glassy aluminum-hydrogen (92 at.% Al and 8 at.% H, ρ = 2.144 g/cm³) | ML-r²SCAN+rVV10 (remark: a learned potential made the glass) | Young's modulus: 88 GPa
glassy strontium-tellurium-selenium (11 at.% Sr, 28 at.% Te and 61 at.% Se) | ML-r²SCAN+rVV10 (remark: a learned potential made the glass) | Young's modulus: 19 GPa
amorphous Mo78Al22 oxide | ML-r²SCAN+rVV10 (remark: a learned potential made the glass) | Young's modulus: 45 GPa
amorphous C43N22Sb23H12 at 3.127 g/cm³ | ML-r²SCAN+rVV10 (remark: a learned potential made the glass) | Young's modulus: 264 GPa
amorphous Si22Ag6Se49Te23 | ML-r²SCAN+rVV10 (remark: a learned potential made the glass) | Young's modulus: 17 GPa
glassy La16.1Zr9.7Al8.2Hf3.4O62.6 | ML-r²SCAN+rVV10 (remark: a learned potential made the glass) | Young's modulus: 105 GPa
amorphous Te59Ni28Ba13 oxide | ML-r²SCAN+rVV10 (remark: a learned potential made the glass) | Young's modulus: 44 GPa
glassy germanium-antimony-selenium (20 at.% Ge, 9 at.% Sb and 71 at.% Se) | ML-r²SCAN+rVV10 (remark: a learned potential made the glass) | Young's modulus: 15 GPa